compound  theory  remark  density [g/cm³]
amorphous Fe56Si13B25Hf6  ML-DFT (r2SCAN)  a learned potential made the glass  7.5
amorphous As5Se74S21  ML-r²SCAN+rVV10  a learned potential made the glass  3.8
amorphous Ge-Se (38 at.% Se, balance Ge)  ML-r²SCAN+rVV10  a learned potential made the glass  4.9
amorphous Ge-Si-Sn-O (cation ratio Ge:Si:Sn = 65:23:12)  ML-r²SCAN+rVV10  a learned potential made the glass  3.6
amorphous Se-Ge-Te-Sb (12 at.% Ge, 10 at.% Te and 6 at.% Sb, balance Se)  ML-r²SCAN+rVV10  a learned potential made the glass  4.5
amorphous aluminum indium hafnium oxide (In/(Al+In+Hf) = 0.24, Hf/(Al+In+Hf) = 0.24)  ML-r²SCAN+rVV10  a learned potential made the glass  5.9
amorphous Hf52Zr36Ta12 oxide  ML-r²SCAN+rVV10  a learned potential made the glass  7.9
amorphous titanium niobium oxide (Nb/(Ti+Nb) = 0.26)  ML-r²SCAN+rVV10  a learned potential made the glass  4.1
amorphous Zr-Co-B-Nb (33 at.% Co, 13 at.% B and 10 at.% Nb, balance Zr)  ML-DFT (r2SCAN)  a learned potential made the glass  7.3
amorphous Fe-B-C (12 at.% B and 10 at.% C, balance Fe)  ML-DFT (r2SCAN)  a learned potential made the glass  7.3
amorphous Fe-Co-Y (36 at.% Co and 21 at.% Y, balance Fe)  ML-DFT (r2SCAN)  a learned potential made the glass  6.9
amorphous SiLaON (25.3 at.% Si, 10.3 at.% La, 61.2 at.% O and 3.2 at.% N)  ML-r²SCAN+rVV10  a learned potential made the glass  3.7
amorphous Mo71Ti18La11 oxide  ML-r²SCAN+rVV10  a learned potential made the glass  4.8
amorphous lutetium zirconium zinc silicon oxide (Zr/(Lu+Zr+Zn+Si) = 0.14, Zn/(Lu+Zr+Zn+Si) = 0.13, Si/(Lu+Zr+Zn+Si) = 0.05)  ML-r²SCAN+rVV10  a learned potential made the glass  8.1
amorphous AlHfON (24.4 at.% Al, 15.6 at.% Hf, 44.4 at.% O and 15.6 at.% N)  ML-r²SCAN+rVV10  a learned potential made the glass  6.2
amorphous Te-S-Si-Se (37 at.% S, 14 at.% Si and 9 at.% Se, balance Te)  ML-r²SCAN+rVV10  a learned potential made the glass  3.9